Calculated results with some random noise added

[approximate r2SCAN] ZrN, vacancy-mediated Pd_Zr (V_Zr partner), rock-salt: energy barrier for diffusion (excluding formation) (in all three dimensions) = 2.77 eV
[approximate r2SCAN] tetragonal ZrO2, Zr-site La with an adjacent Zr vacancy in the -5 charge state (remark: r2SCAN's barrier changed by -3.96 eV from the smaller supercell to the larger, so it may not be converged in the cell's size; With this defect the whole of the smaller supercell can distort from the tetragonal structure, and fall in r2SCAN by 1.0 eV; The lowest form's or the saddle's largest moves, in the smaller cell and then in HSE06, add up to over 0.8 Å, so HSE06's value is less sure): migration barrier (in all three dimensions) = 3.39 eV
[approximate r2SCAN] bulk 2H-MoS2, interstitial Ti atom [+2], unpaired electrons: 2 (remark: r2SCAN's barrier changed by -0.16 eV from the smaller supercell to the larger, so it may not be converged in the cell's size): migration energy (within the (0 0 1) plane) = 1.43 eV
[approximate r2SCAN] InGaZnO4 (space group P2/m), +2 state of interstitial Co, ordered crystalline, unpaired electrons: 3: migration barrier (along [0 1 0]) = 0.08 eV
[approximate r2SCAN] zinc-blende InP, mobile interstitial O, q = 0: migration energy (in all three dimensions) = 2.23 eV